Machine-learning estimates, not calculations

* ZrSi2 (010)/rhombohedral Al2O3 (11-23) stack: ML-r²SCAN+rVV10 (remark: this method failed a lab check: work of separation) work of separation 2.1 J/m²
* CoSi2 (110)/Mo3B2 (100) stack: ML-r²SCAN+rVV10 work of separation 4.24 J/m²
* P63/mmc Ti3Al(10-10) on I-42d CuAlTe2(110): ML-r²SCAN+rVV10 (remark: this method failed a lab check: work of separation) work of separation 2.17 J/m²
* Rh2S3 (100)/YCuO2 (11-22) stack: ML-r²SCAN+rVV10 work of separation 1.54 J/m²
* Fm-3m DyH2(111) on Fd-3m C(111): ML-r²SCAN+rVV10 (remark: this method failed a lab check: work of separation) work of separation 3.65 J/m²
* Fddd TiGe2(010) on R-3m Ba3V2O8(0001): ML-r²SCAN+rVV10 (remark: this method failed a lab check: work of separation) work of separation 0.36 J/m²
* ZrS2 (0001)/AlN (0001)A stack: ML-r²SCAN+rVV10 work of separation 1.37 J/m²
* PrCd (110)/InGaP2 (100) [zincblende (110)] stack: ML-r²SCAN+rVV10 (remark: this method failed a lab check: work of separation) work of separation 2.16 J/m²